- LiBiS2 (I41/amd): ML-r²SCAN (remark: without LO-TO splitting) top zone-centre optical mode 239 cm-1
- KNb(NO4)2 (C2/c): ML-r²SCAN (remark: without LO-TO splitting) top zone-centre optical mode 1407 cm-1
- MgRuSi (P-62m): ML-r²SCAN (remark: without LO-TO splitting) top zone-centre optical mode 424 cm-1
- CaRe2Bi2As2O12 (P-31m): ML-r²SCAN (remark: without LO-TO splitting) top zone-centre optical mode 785 cm-1
- Ba2SnO3 (P63): ML-r²SCAN (remark: without LO-TO splitting) top zone-centre optical mode 623 cm-1
- K6GeF12 (R-3): ML-r²SCAN (remark: without LO-TO splitting) top zone-centre optical mode 585 cm-1
- Ba2Ta2O7 (Cmc21): ML-r²SCAN (remark: without LO-TO splitting) top zone-centre optical mode 867 cm-1
- Zn2AlO2N (Cmc21): ML-r²SCAN (remark: without LO-TO splitting) top zone-centre optical mode 771 cm-1
- KBaInWO6 (P-4m2): ML-r²SCAN (remark: without LO-TO splitting) top zone-centre optical mode 861 cm-1
- ordered Mg0.25Hg0.75Se (R-3): ML-r²SCAN+rVV10 (remark: without LO-TO splitting) top zone-centre optical mode 285 cm-1
- BaC2 (C2/c): ML-r²SCAN (remark: without LO-TO splitting) top zone-centre optical mode 1869 cm-1
- ZnZrTa2O8 (P-1): ML-r²SCAN+rVV10 (remark: without LO-TO splitting) top zone-centre optical mode 865 cm-1
- Sr2SnO2S2 (C2/m): ML-r²SCAN (remark: without LO-TO splitting) top zone-centre optical mode 603 cm-1
- TmBi3S6 (P21/m): ML-r²SCAN (remark: without LO-TO splitting) top zone-centre optical mode 310 cm-1
- InTiS3(SAg) (Pmc21): ML-r²SCAN+U (remark: without LO-TO splitting) top zone-centre optical mode 374 cm-1
- SrFeGaO4 (P-6m2): ML-r²SCAN+U (remark: without LO-TO splitting) top zone-centre optical mode 742 cm-1
- BaMg2P2 (P-3m1): ML-r²SCAN+rVV10 (remark: without LO-TO splitting) top zone-centre optical mode 317 cm-1
- MgBeSe2 (Pna21): ML-HSEsol (remark: without LO-TO splitting) top zone-centre optical mode 504 cm-1
- KNbWO6 (Cc): ML-r²SCAN (remark: without LO-TO splitting) top zone-centre optical mode 980 cm-1
- AlSiTe3 (P-31m): ML-r²SCAN+rVV10 (remark: without LO-TO splitting) top zone-centre optical mode 493 cm-1
- PtAs4 (C2/c): ML-r²SCAN (remark: without LO-TO splitting) top zone-centre optical mode 270 cm-1
- GdScNbGaO7 (Pnnm): ML-r²SCAN (remark: without LO-TO splitting) top zone-centre optical mode 817 cm-1
- MnFeI5 (Pna21): ML-r²SCAN+U (remark: without LO-TO splitting) top zone-centre optical mode 236 cm-1
- CsSb(AsO4)2 (P-3): ML-r²SCAN (remark: without LO-TO splitting) top zone-centre optical mode 979 cm-1